ML-optB86b-vdW gives RbSb4Te7 (P-3m1) a volume of 35.2 Å³/atom. ML-r²SCAN predicts that BaScZn2 (P21/c) has an interband ε2 (5 eV) of 4.66. ML-r²SCAN+U predicts that Ca2CuO6Te (I4/mmm) has a lead of parallel spins over the best other order of -14 meV per magnetic atom. ML-r²SCAN predicts that Mg3ScN3 (R-3m) has an estimated least direct gap of 1.91 eV. ML-r²SCAN predicts that LaNbAu6 (P4/mmm) has a width of hyperbolic range of 0.000 eV. ML-r²SCAN predicts that Na2RhSi (Amm2) has a Young's modulus of 42.4 GPa. ML-r²SCAN+U gives AsMn4P3Se14 (P42/nmc) a magnetic moment of 0.002 μB/atom. ML-r²SCAN gives As7Cu2 (C2/m) a distance to the next valence band of 0.174 eV. ML-r²SCAN gives Au12La7SSn12 (P-3m1) a longitudinal sound speed of 3.43 km/s. ML-r²SCAN gives O6SbTc (P21/m) a magnetic moment of 0.000 μB/atom. ML-r²SCAN+rVV10 predicts that CaCu3Li3Te6Y (P-1) has a density of 5.35 g/cm³. ML-r²SCAN gives HfPdZr3 (I4mm) a reflectance (650 nm) of 62.5 %. ML-r²SCAN gives In11Rh4 (P-1) a widest phonon gap of 3 cm-1. ML-r²SCAN predicts that a neutral vacant Sn site in In3PtSn2Y3 (P-62m) (Sn-rich limit) has a change of net moment of 0.00 μB. ML-HSE predicts that GaIn2Na3O6 (C2/m) has an estimated least direct gap of 4.06 eV. ML-r²SCAN predicts that FeIrZn2 (Pmmn) has a resistivity times mean free path along best axis of 13.9 ×10⁻¹⁶ Ω m².